Rough figures, taken from calculations and perturbed at random.

The short answer is that the approximate r2SCAN migration barrier within the (0 0 1) plane for fluorine diffusing interstitially in hexagonal boron nitride (-1 charge state) is about 0.29 eV.
The table lists the approximate r2SCAN highest transition-state energy among solute hops for migration of the Re_Ir–Vac_Ir pair in iridium as about 3.23 eV.
Approximate r2SCAN interfacial segregation energy relative to bulk In0.25Ga0.75As for phosphorus occupying the arsenic site at the boundary between the In0.25Ga0.75As layer and the underlying GaAs(001) (at a coverage of 0.78 × 10¹⁴ atoms cm⁻²): about -0.01 eV.
For an aluminum–hafnium defect pair (Al_Si–Hf_Si) in α-quartz silicon dioxide (P3221, trigonal), the (0/-1) acceptor level above the valence band at the approximate r2SCAN level of theory is about 1.0 eV.
Modelling a fluorine–vacancy defect pair (F_O–Vac_O) in tetragonal strontium titanium oxide (remark: sensitive to the host's soft mode; the perfect host can distort, which the reference lacks) with approximate HSE06, one finds that the pair binding energy (positive means attraction) for neutral pair from neutral constituents is about -0.03 eV.
Property: migration energy (E_m) for three-dimensional transport; system: boron diffusing interstitially in magnesia (+3 charge state); approximate HSE06 value: 3.25 eV.
We consider crystalline Ti3Al on amorphous ZrO2 with 2 O/nm² between them (remark: a learned potential made the glass; doubtful), for which the approximate r²SCAN with HSE06 band edges Schottky barrier height for holes is about 4.00 eV.
Approximate HSE06 | a nitrogen–titanium defect pair (N_O–Ti_Hf) in baddeleyite-type hafnium dioxide | pair binding energy (positive means attraction) for neutral pair from neutral constituents | about -0.12 eV
